Surrogate-model predictions for known or invented materials (not calculations):

formula	symmetry	functional	electronic permittivity
Ba3NiOs2O9	P-3m1	ML-r2SCAN+U and HSE06	5.59